Estimates from a network trained on simulations for possibly hypothetical materials (not calculations).

Within ML-DFT-r2SCAN, ScPt$_{4}$In (space group F$\bar{4}$3m) is found to have a longitudinal wave velocity of 4.21 km/s. Ta2AgC (space group P63/mmc) was studied in ML-DFT-r2SCAN, where its longitudinal wave velocity equals 4.82 km/s. Within ML-r2SCAN+rVV10, MgZn$_{2}$Se$_{3}$ (space group Imm2) is found to have a longitudinal wave velocity of 4.50 km/s. Within ML-DFT-r2SCAN, Li2MgIn (space group Fm-3m) is found to have a longitudinal wave velocity of 4.51 km/s. Within ML-DFT-r2SCAN, Sc$_{8}$Ga$_{4}$Ir$_{3}$Pd (space group C2/m) is found to have a longitudinal wave velocity of 4.70 km/s. ReAgGe2 (space group P4/mmm) was studied in ML-DFT-r2SCAN, where its longitudinal wave velocity equals 4.35 km/s. Within ML-DFT-r2SCAN, Sc$_{2}$HfGa$_{3}$ (space group P4/mmm) is found to have a longitudinal wave velocity of 4.59 km/s. Ca$_{15}$Y$_{9}$BeCu$_{4}$ (space group C2/m) was studied in ML-DFT-r2SCAN, where its longitudinal wave velocity equals 4.03 km/s. Within ML-DFT-r2SCAN, Y$_{2}$Ni$_{4}$AgGe$_{3}$ (space group P$\bar{4}$m2) is found to have a longitudinal wave velocity of 4.81 km/s. Sc$_{2}$MoSn$_{3}$ (space group R$\bar{3}$m) was studied in ML-DFT-r2SCAN, where its longitudinal wave velocity equals 4.88 km/s. Ba$_{2}$WOS$_{3}$ (space group Immm) was studied in ML-DFT-r2SCAN, where its longitudinal wave velocity equals 4.63 km/s. Within ML-r2SCAN+rVV10, Mg$_{7}$AlSbTe$_{7}$ (space group Pmm2) is found to have a longitudinal wave velocity of 3.93 km/s. Within ML-DFT-r2SCAN, Al$_{7}$ZnCuSi$_{3}$Ir (space group R3) is found to have a longitudinal wave velocity of 6.31 km/s. ZrHfIr$_{2}$ (space group P4/mmm) was studied in ML-DFT-r2SCAN, where its longitudinal wave velocity equals 4.37 km/s. ZrAu$_{2}$Zn (space group Fm$\bar{3}$m) was studied in ML-DFT-r2SCAN, where its longitudinal wave velocity equals 3.63 km/s. LaSm$_{2}$SbO$_{7}$ (space group I2$_{1}$3) was studied in ML-DFT-r2SCAN, where its longitudinal wave velocity equals 5.75 km/s. Ce$_{2}$SiS$_{5}$ (space group P2$_{1}$/c) was studied in ML-r2SCAN+rVV10, where its longitudinal wave velocity equals 4.71 km/s. SrSn$_{2}$As$_{2}$ (space group P$\bar{3}$m1) was studied in ML-r2SCAN+rVV10, where its longitudinal wave velocity equals 3.79 km/s. C$_{12}$H$_{24}$Br$_{2}$FeN$_{24}$O$_{6}$ (space group P$\bar{1}$) was studied in ML-r2SCAN+rVV10, where its longitudinal wave velocity equals 4.30 km/s. Within ML-r2SCAN+rVV10, Cs$_{8}$W$_{5}$Se$_{15}$ (space group P2$_{1}$) is found to have a longitudinal wave velocity of 2.17 km/s. YMgZn$_{2}$In$_{2}$ (space group P$\bar{3}$m1) was studied in ML-DFT-r2SCAN, where its longitudinal wave velocity equals 4.18 km/s. Ba3PtAu2 (space group Cmmm) was studied in ML-DFT-r2SCAN, where its longitudinal wave velocity equals 2.61 km/s. Ca$_{4}$ZnFeSO$_{14}$ (space group P$\bar{1}$) was studied in ML-r2SCAN+U, where its longitudinal wave velocity equals 6.28 km/s. Lu$_{2}$ZrO$_{5}$ (space group Cmc2$_{1}$) was studied in ML-DFT-r2SCAN, where its longitudinal wave velocity equals 5.70 km/s.